Estimated by a model fitted to DFT

| crystal | theory | W_sep [J/m2] |
|---|---|---|
| cubic Ca(100)/orthorhombic Y3Ge5(001) interface | surrogate r2SCAN+rVV10 | 1.93 |
| orthorhombic Ge2ON2(100)/M'-GdTaO4(010) interface | surrogate r2SCAN+rVV10 | 1.79 |
| Fm-3m Co(111) on Cmcm ScGe(001) | surrogate r2SCAN+rVV10 | 2.86 |
| R-3m SrNiF6(10-10) on I41/a CaMoO4(112) | surrogate r2SCAN+rVV10 | 0.69 |